Properties predicted by machine learning for real and hypothetical materials (not simulated directly)

We ran ML-r2SCAN meta-GGA on In8B6Si (No. 148) and found that its plasma frequency is 4.4 eV.